* WB2 on 4H-SiC(000-1): ML-r2SCAN interfacial energy σ 1.33 J/m^2
* Y2C on InGaP2(110): ML-r2SCAN interfacial energy σ -1.78 J/m^2
* Cr3Ge/InGaAs2 (110) Schottky junction: ML-r2SCAN interfacial energy σ 1.71 J/m^2
* Pd2As on AlGaN2(000-1): ML-r2SCAN interfacial energy σ 1.93 J/m^2
* TiPt8/GaAs (110) Schottky junction: ML-r2SCAN interfacial energy σ 0.22 J/m^2
* AuPb2/Cd2SeTe (110) Schottky junction: ML-r2SCAN interfacial energy σ 0.35 J/m^2
* NiAs2/GaN (000-1) Schottky junction: ML-r2SCAN interfacial energy σ 1.78 J/m^2
* HfCo2 on Si(110), with segregated Bi: ML-r2SCAN interfacial energy σ 0.62 J/m^2
* Mg2Cu on AlGaAs2(001): ML-r2SCAN interfacial energy σ 0.23 J/m^2
* PdGe/ZnTe (001) Schottky junction: ML-r2SCAN interfacial energy σ 0.87 J/m^2
* HfPd3/CdZnTe2 (001) Schottky junction: ML-r2SCAN interfacial energy σ 1.08 J/m^2
* CuAl/Si (111) Schottky junction, with segregated Pt: ML-r2SCAN interfacial energy σ 0.27 J/m^2